Properties predicted by machine learning for materials that may not exist (not calculations):

We ran ML-r2SCAN with HSE06 band edges on Al on Si's site in Ge2SiO6 [C2/c] (in the growth that favours it most) (remark: further charges may be stable) and found that its midgap formation energy is 1.09 eV.
When a (001)-oriented In$_{2}$Sn$_{6}$Se$_{6}$S$_{9}$ surface [P4$_{3}$2$_{1}$2, tetragonal] is calculated with ML-r2SCAN+D4, the surface energy γ is 0.28 J/m².
When chlorine on the fluorine site ($\mathrm{Cl_{F}}$) in SrVO$_{2}$(SeO$_{3}$)F [Pbca, orthorhombic] (at the defect's most favorable μ limit) is calculated with ML-r2SCAN with HSE06 band edges (remark: further charges may be stable), the midgap formation energy is 1.26 eV.
When a pair of Y_Hf and Hf_Y antisite defects in Y$_{3}$HfAs$_{4}$ [Cmmm, orthorhombic] (charge: 0) is calculated with ML-r2SCAN, the total energy change on exchanging the positions of two nearby atoms is 0.03 eV.
When Pm-3m Ca$_{3}$SnO(110) deposited on Pm-3m PbTiO$_{3}$(110) is calculated with ML-r2SCAN+rVV10 (remark: this method failed a lab check), the W$_{sep}$ is 1.53 J/m².
When non-crystalline Si$_{17.6}$Al$_{16.8}$Sr$_{3.8}$O$_{56.8}$N$_{4.9}$ is calculated with ML-HSE06 (remark: a learned potential made the glass), the estimated bandgap energy with band tails included is 4.82 eV.
When MgInPSe [R3m] is calculated with ML-HSE06, the estimated band gap is 2.00 eV.
When 1L PtSe$_{2}$ on a Cd(10-10) electrode is calculated with ML-r2SCAN+rVV10, the unrelaxed separation energy per unit area is 0.50 J/m².
We ran ML-r2SCAN on HfZrC [F-43m, cubic] and found that its electrical resistivity at 300 K is 22.3 μΩ cm.
We ran ML-r2SCAN+rVV10 on YHfNbW$_{2}$O$_{12}$ [Cm, monoclinic] and found that its estimated band gap is 3.58 eV.
We ran ML-r2SCAN+rVV10 on C$_{20}$H$_{12}$N$_{2}$O$_{2}$ [P-1, triclinic] and found that its CBM effective mass is 4.0 m0.
When CrCo$_{5}$Pt$_{6}$ [Immm, orthorhombic] is calculated with ML-r2SCAN, the unscreened plasma frequency is 4.72 eV.